Machine-learning estimates, not calculations

We ran ML-predicted r²SCAN+rVV10 on Fm-3m Rh(111) on P63/mmc Nb2AlC(0001) and found that its work of separation is 6.1 J/m².
When Hf₅Ge₃(101̄1) with a FePt(001) overlayer is calculated with ML-predicted r²SCAN+rVV10, the work of separation is 4.3 J/m².
We ran ML-predicted r²SCAN+rVV10 on Tb₂O₂Te(103) with a BaMoO₃(110) overlayer (remark: this method failed a lab check: work of separation) and found that its work of separation is 1.3 J/m².
We ran ML-predicted r²SCAN+rVV10 on LaMg₂(100) with a BaMoO₃(100) overlayer and found that its work of separation is 2.2 J/m².